Estimates, from a fitted model

Columns: ML-estimated static dielectric constant; ML-estimated melting temperature [kelvins]; ML-estimated band-gap energy [eV]; ML-estimated highest phonon frequency [meV]; ML-estimated Young's modulus [GPa]
NdGdO₃: 24.8 2445 5.33 73.5 170
Ba5Nb2Sb1.5Ta0.5O15: 25.1 1930 3.72 106 160
Li₅Ga₀.₉Al₀.₁S₄: 8.6 1327 3.97 59.7 62
Sr₅P₃.₅₄Nb₀.₄₆O₁₅: 9.4 1735 4.35 142 100
Sr4Sb2O: 22.5 1687 1.34 36.0 69
LaTiVO6: 21.5 1702 2.91 113 120
BaCaLa₅H₂ClO₁₀ (P1, No. 1): 19.4 1806 4.84 174 100
K₄AlCoO₅: 8.2 1250 1.93 93.1 55
CdBr (F4̄3m, No. 216): 12.9 675 2.65 20.6 22
LiKPbSiO₄: 14.3 1195 4.16 118 64
Sr₁₂Pt₁₇O₂₉: 13.4 1739 1.32 76.7 120
Ba₃NdNb₃O₁₂: 42.9 1808 4.04 106 150
CuZnH3BrO3: 6.7 795 2.93 361 49
RbMo₃O₉: 17.2 1051 2.10 125 67
BaSr₃MnNb₂O₁₀: 36.0 1974 2.45 98.3 170
Zn₀.₁Cu₀.₉Ti₂O₅: 23.3 1720 2.23 103 170